# Neural-network predictions for materials that may not exist

BaTiSi2O7 (Cmcm), neutral O vacancy, O-rich by ML-r2SCAN → formation energy 5.64 eV
LaPtIn (P6̄2m), neutral La-site vacancy (V_La), La-rich conditions by ML-r2SCAN → formation energy 3.63 eV
K₂MnO₃ (Cmcm), neutral K-site vacancy (V_K), K-rich conditions by ML-r2SCAN+U → formation energy 3.26 eV
half-Heusler HoPtSb, neutral Pt-site vacancy (V_Pt), Pt-rich conditions by ML-r2SCAN → formation energy 1.94 eV